Within ML-DFT-r2SCAN, Ba3GdScS6 [R-3c] is found to have a frequency of the strongest IR mode of 186 cm^-1.

Within ML-DFT-r2SCAN, Si3SnCO9 [P63/mmc] is found to have a frequency of the strongest IR mode of 1342 cm^-1.

MnSnO3 (manganese metastannate) [R-3] was studied in ML-PBEsol+U, where its frequency of the strongest IR mode equals 435 cm^-1.

Within ML-DFT-r2SCAN, MgBi2Ga2O7 [R3] is found to have a frequency of the strongest IR mode of 357 cm^-1.

Within ML-DFT-r2SCAN, KMg2F5 [C2] is found to have a frequency of the strongest IR mode of 508 cm^-1.

Within ML-r2SCAN+rVV10 and HSE06, Be2TeMoS3 [P4mm] is found to have a frequency of the strongest IR mode of 493 cm^-1.

Within ML-r2SCAN+rVV10 and HSE06, Ra5Pb2Au3F26 [P-1] is found to have a frequency of the strongest IR mode of 515 cm^-1.

Within ML-DFT-r2SCAN, Ca15Te3Ir2S16 [R3m] is found to have a frequency of the strongest IR mode of 222 cm^-1.

LuZn2O2(AsO4) [Cmc21] was studied in ML-DFT-r2SCAN, where its frequency of the strongest IR mode equals 680 cm^-1.

Within ML-DFT-r2SCAN, Cu2InAlTe4 [P-1] is found to have a frequency of the strongest IR mode of 300 cm^-1.

CdY2Se4 [Pm] was studied in ML-r2SCAN+rVV10 and r2SCAN, where its frequency of the strongest IR mode equals 157 cm^-1.

Within ML-DFT-r2SCAN, La2GeS5 [P21/c] is found to have a frequency of the strongest IR mode of 262 cm^-1.

TlGaO3 [Pnma] was studied in ML-DFT-r2SCAN, where its frequency of the strongest IR mode equals 330 cm^-1.

Cd2ZnS3 [Cc] was studied in ML-r2SCAN+rVV10 and r2SCAN, where its frequency of the strongest IR mode equals 246 cm^-1.

Within ML-DFT-r2SCAN, BaGa2Se4 [Cccm] is found to have a frequency of the strongest IR mode of 210 cm^-1.

Within ML-DFT-r2SCAN, NaC2O3S2H3 [P21/m] is found to have a frequency of the strongest IR mode of 2874 cm^-1.

Within ML-r2SCAN+rVV10 and r2SCAN, Tl2PdS4 [P4/mmm] is found to have a frequency of the strongest IR mode of 266 cm^-1.

Within ML-DFT-r2SCAN, CaInAsO5 [C2/c] is found to have a frequency of the strongest IR mode of 708 cm^-1.

B2S3 [Imm2] was studied in ML-r2SCAN+rVV10 and r2SCAN, where its frequency of the strongest IR mode equals 679 cm^-1.

Sr6ScLa(BO3)6 [R-3] was studied in ML-DFT-r2SCAN, where its frequency of the strongest IR mode equals 1193 cm^-1.

Within ML-PBEsol+U, Ba3CaFeO6 [Cmc21] is found to have a frequency of the strongest IR mode of 408 cm^-1.

Sc2Si2O7 (scandium pyrosilicate) [P63cm] was studied in ML-DFT-r2SCAN, where its frequency of the strongest IR mode equals 883 cm^-1.

Ni2Sc2O5 [P-1] was studied in ML-r2SCAN+U and HSE06, where its frequency of the strongest IR mode equals 390 cm^-1.

LiGd4GaGeTe10 [P21/c] was studied in ML-r2SCAN+rVV10 and r2SCAN, where its frequency of the strongest IR mode equals 157 cm^-1.

Within ML-DFT-r2SCAN, Sr2PuO4 [Pbam] is found to have a frequency of the strongest IR mode of 281 cm^-1.

Ba2Cu(AsO4)2 [C2/m] was studied in ML-r2SCAN and HSE06, where its frequency of the strongest IR mode equals 749 cm^-1.

BaCe2Si2S8 [Cc] was studied in ML-r2SCAN+rVV10 and r2SCAN, where its frequency of the strongest IR mode equals 499 cm^-1.

CaZr4(AsO4)6 [R-3] was studied in ML-DFT-r2SCAN, where its frequency of the strongest IR mode equals 814 cm^-1.

Within ML-r2SCAN+U and HSE06, Co6OF11 [Cm] is found to have a frequency of the strongest IR mode of 466 cm^-1.

Within ML-r2SCAN+U and HSE06, SrMo2O2(Sb2O7)2 [R32] is found to have a frequency of the strongest IR mode of 692 cm^-1.

Within ML-DFT-r2SCAN, Ca4Ga6O13 [Iba2] is found to have a frequency of the strongest IR mode of 486 cm^-1.

Within ML-r2SCAN+rVV10 and r2SCAN, Lu2AlCd2GaTeSe7 [C2/m] is found to have a frequency of the strongest IR mode of 257 cm^-1.